Read every value below as a machine-learned estimate of what the stated method would give, not as a calculation or measurement. Some random noise has been added.

In the case of a layer of Ag(001) on a substrate of In2O3(0001) (corundum structure) with an amount of Cl equivalent to 1/4 ML sandwiched between them (remark: this method failed a lab check: a work of adhesion's change between two substrates), the relaxed separation work from ML-estimated r2SCAN+rVV10 is 0.5 J/m².
This section concerns a layer of Cu3Au(111) on a substrate of rutile-type TiO2(110) with 2.1 atoms of Cl per square nanometre sandwiched between them (remark: not checked against measurements), whose relaxed work of separation in ML-estimated r2SCAN is 0.54 J/m2.
For the Cu(001)/polar orthorhombic hafnia-type HfO2(110) junction incorporating a sheet density of 5.5e14 Al atoms per cm² (remark: not checked against measurements), ML-estimated r2SCAN gives the relaxed work of separation (cost per unit area of detaching the film, with the impurity on the more favourable face) as about 2.3 J/m2.
Entry for a layer of Pd(001) on a substrate of NbN(001) (rock salt structure) with Ti at a dose of 9.3e14 cm^-2 sandwiched between them (remark: not checked against measurements): ML-estimated r2SCAN relaxed separation work (lower of the values for leaving the impurity on the film or on the substrate) = 3.1 J/m².
If you need the relaxed work of separation (cost per unit area of detaching the film, with the impurity on the more favourable face) for the RuAl(110)-on-YF3(111) (β-YF3 structure) interface carrying H at a dose of 3.4e14 cm^-2 (remark: this method failed a lab check: a work of adhesion's change between two substrates), ML-estimated r2SCAN+rVV10 gives about 0.6 J/m².
With the ML-estimated r2SCAN functional, the relaxed separation work (lower of the values for leaving the impurity on the film or on the substrate) for an overlayer of Al(111) on AlF3(01-12) (rhombohedral trifluoride structure) with 1/2 ML of H at the buried interface (remark: not checked against measurements) works out to about 0.9 J/m2.
For Ru(0001) deposited over a sheet density of 9.9e14 H atoms per cm² on Ta2C(01-12) (anti-CdI2 structure) (remark: this method has passed no lab check, and failed one on pairs that react), ML-estimated r2SCAN+rVV10 gives the relaxed work of separation as 3.35 J/m².
Using ML-estimated r2SCAN+rVV10, we find that the work of separation after relaxation for Al-ended Ti2AlC(0001) (211 MAX structure) coated with Ag(111), with F at a coverage of 0.22 ML at the boundary (remark: this method has passed no lab check, and failed one on pairs that react) is 2.0 J/m2.
